ML-r2SCAN+rVV10 with HSE06 band edges gives Bi<sub>2</sub>Se<sub>3</sub>(0001) on a Rb<sub>2</sub>P<sub>3</sub>(111) substrate a valence-band edge of Bi<sub>2</sub>Se<sub>3</sub> above that of Rb<sub>2</sub>P<sub>3</sub> of -1.04 eV.